Estimates, from a fitted model

For each compound: ML-estimated mean atomic volume [Å³]; ML-estimated Debye temperature [K]
Sr4ScTaO8: 14.4 445
Bi3WGaO9: 13.6 297
YCd12Bi3Pd18: 17.6 211
Cs2ZnAgC5N5O5: 17.7 213
sodium tetrabromogallate: 32 135
HoV4HO12: 12.8 390
Ca2Ta2Ti2P2O: 16.9 310
LiCo2F6 (space group P42nm, no. 102): 10.9 415
Cr3(P2Se7)2: 24 202
Sm0.9La0.1: 33 159
SnH11Si2S2NO10: 10.3 371
CsSiIO6 (space group P312): 16.2 307
MnH4I2O8: 12.1 274
CuAs2Br2: 26 186
EuS2: 22 270
Ca3Al2Cl2O5: 14.4 509
Si2Ir: 15.0 307
RbNaTeH6O6: 11.7 292
Ca3Si2P4: 22 421
Na11Cd10NO2: 23 229
Sr4Bi4Sb2Te6O7: 25 194
Li2Mn2O3: 10.3 551
Li4ZnBi2 (space group C2221, no. 20): 21 219
NaN2H4PtO9: 10.5 293
GeHg4Se6: 26 152
CaFeSb2S7: 23 252
LiTl6Ni6: 17.3 224
CaRu2(PS5)2: 21 280
Br6Rb2Se: 32 138
Ga2SnI6O: 37 117
Hg2As2H4O9: 11.8 232
SrGe6: 22 281